Machine-learning estimates, not calculations

surrogate r²SCAN+rVV10 gives a film of monazite NdPO₄(010) on chalcopyrite MgGeP₂(110) a W_sep of 0.87 J/m². surrogate r²SCAN+rVV10 predicts that Pm-3m ScAl3(111) on R-3 ZnTiO3(0001) (remark: this method failed a lab check: work of separation) has a W_sep of 1.48 J/m². surrogate r²SCAN+rVV10 predicts that a film of tetragonal Ti₄O₅(101) on bcc Nb(110) has a W_sep of 3.48 J/m². surrogate r²SCAN+rVV10 gives a film of β′-NbRu(101) on cubic Laves phase PrPt₂(110) a W_sep of 3.7 J/m². surrogate r²SCAN+rVV10 predicts that a film of D022 NbGa₃(101) on bcc Cr(110) has a W_sep of 3.56 J/m². surrogate r²SCAN+rVV10 predicts that a film of tetragonal NbAs(001) on hexagonal MoC(112̄0) has a W_sep of 4.72 J/m². surrogate r²SCAN+rVV10 predicts that a film of rhombohedral Bi₂Se₃(0001) on hexagonal BN(0001) has a W_sep of 0.26 J/m². surrogate r²SCAN+rVV10 predicts that a film of cubic CsAu(110) on rock-salt NiO(100) has a W_sep of 0.6 J/m². surrogate r²SCAN+rVV10 predicts that Tl(0001) on Si-ended Mo3Si(110) (A15 structure) (remark: this method has passed no lab check, and failed one on pairs that react) has a W_sep of 1.32 J/m². surrogate r²SCAN+rVV10 predicts that Fd-3m LaNi2(111) on Pm-3m YZn(110) has a W_sep of 2.03 J/m². surrogate r²SCAN+rVV10 predicts that a film of tetragonal Ni₃P(110) on orthorhombic LaAsTe(101) (remark: this method failed a lab check: work of separation) has a W_sep of 1.25 J/m². surrogate r²SCAN+rVV10 predicts that a film of cubic LuS(100) on cubic MgPd(100) has a W_sep of 2.25 J/m². surrogate r²SCAN+rVV10 predicts that P-3m1 PtTe2(0001) on Im-3m Cr(100) has a W_sep of 1.64 J/m². surrogate r²SCAN+rVV10 gives a film of AlB2-type YSi₂(112̄0) on hexagonal Ti(101̄1) a W_sep of 3.08 J/m². surrogate r²SCAN+rVV10 gives a film of hexagonal TaSi₂(101̄0) on tetragonal TiAl(110) a W_sep of 3.4 J/m². surrogate r²SCAN+rVV10 gives a film of AlB2-type YSi₂(112̄0) on cubic MgAg(111) a W_sep of 1.63 J/m². surrogate r²SCAN+rVV10 gives a film of tetragonal InBi(001) on trigonal ZrSe₂(0001) (remark: this method failed a lab check: work of separation) a W_sep of 0.33 J/m². surrogate r²SCAN+rVV10 predicts that Fd-3m YNi2(110) on Ima2 Ca2Al2O5(010) (remark: this method failed a lab check: work of separation) has a W_sep of 2.1 J/m². surrogate r²SCAN+rVV10 predicts that a film of monoclinic TaTe₂(201̄) on WC-type MoP(0001) has a W_sep of 2.2 J/m². surrogate r²SCAN+rVV10 predicts that a film of tetragonal WSi₂(101) on hexagonal Co(101̄0) has a W_sep of 4.12 J/m². surrogate r²SCAN+rVV10 gives a film of hexagonal Zn(0001) on trigonal Ti₆O(101̄0) a W_sep of 3.26 J/m². surrogate r²SCAN+rVV10 gives a film of fcc Pt(100) on cubic Co₂MnSi(110) a W_sep of 4.73 J/m². surrogate r²SCAN+rVV10 predicts that a film of rhombohedral Ti₅Al₂C₃(0001) on tetragonal InGaP₂(112) [zincblende (110)] (remark: this method failed a lab check: work of separation) has a W_sep of 3.07 J/m². surrogate r²SCAN+rVV10 gives a film of β-PbF₂(110) on spinel MgSc₂S₄(110) a W_sep of 0.86 J/m². surrogate r²SCAN+rVV10 predicts that a film of cubic NaCl(100) on half-Heusler ZrCoBi(100) has a W_sep of 0.53 J/m². surrogate r²SCAN+rVV10 gives a film of kesterite Cu₂ZnSnS₄(100) on tetragonal WO₃(001) a W_sep of 0.41 J/m². surrogate r²SCAN+rVV10 predicts that a film of NaTl-type LiGa(111) on orthorhombic BaPd(111) has a W_sep of 1.11 J/m². surrogate r²SCAN+rVV10 predicts that a film of cubic ZrN(100) on monoclinic Nb₂Se₃(101̄) has a W_sep of 1.38 J/m². surrogate r²SCAN+rVV10 predicts that Pm-3m BaMoO3(100) on R-3m PdCoO2(01-12) has a W_sep of 1.73 J/m². surrogate r²SCAN+rVV10 predicts that a film of tetragonal NbAs(001) on antiperovskite Ti₃AlC(111) has a W_sep of 4.14 J/m². surrogate r²SCAN+rVV10 gives Immm LiC(101) on P-4m2 HgCdTe2(100) [zincblende (110)] a W_sep of 0.33 J/m². surrogate r²SCAN+rVV10 predicts that P3121 Te(10-10) on P21/c As2Se3(010) has a W_sep of 0.32 J/m².